Q: What does ML-r2SCAN+rVV10 give for a hexagonal TaSi2(10-10)/rhombohedral MnTiO3(01-12) junction (remark: this method failed a lab check)?
A: The ideal work of separation (W_sep) is 2.1 J m-2.

Q: What does ML-r2SCAN+rVV10 give for amorphous La30.4Ti9.6O50.4N9.6 (remark: a learned potential made the glass)?
A: The energy of formation from the elements is -3.3 eV per atom.

Q: What does ML-DD-RSH-CAM give for Sr(Mg) in MgMoTeO6 (magnesium telluromolybdate) [#18] (remark: further charges may be stable)?
A: The (0/+) donor level above the valence band is 1.4 eV.

Q: What does an ML model of a dielectric-dependent hybrid+SOC give for PbTiO3/BiScO3 on BiInO3(001) (remark: this method failed a lab check)?
A: The valence-band edge of PbTiO3 above that of BiScO3 is 0.4 eV.